Estimates, from a fitted model

Columns: ML-estimated Debye temperature [kelvins]; ML-estimated formation enthalpy [eV/at.]
LuCd2In5 = 180 -0.24
ZnTi2(AsO5)2 = 480 -2.2
CaY2NiO5 = 450 -3.1
CdCu1.92K0.08GeTe4 = 200 -0.25
Cu2BH6N = 340 -0.10
FePt2 = 290 -0.22
Rb2CsGaP2 = 160 -0.58
Si3NiAs3 = 400 -0.22
Rh0.88Ru0.12 = 480 0.01
Sr21Mg4Bi18 = 170 -0.9
PrCo4Sb12 = 300 -0.27
La0.98Pr0.02FeAsO0.85 = 310 -1.9
TiMoSb = 340 -0.42
Co2SnO = 350 -0.64
Re7V3 = 340 -0.13
Fe2.6Ge0.4O4 = 520 -1.7
rhombohedral CrB2C (#166) = 1000 -0.29
CeCrSb3 = 210 -0.62
CaGdSn = 230 -0.79
Er0.98Fe0.02Ni0.96Sb = 310 -0.9
Fe2GeS5 = 320 -0.53
Ce0.8Nd0.2 = 140 -0.07
Y3Co5O12 = 560 -2.4
DyAl2Ni4.5Co0.5 = 390 -0.54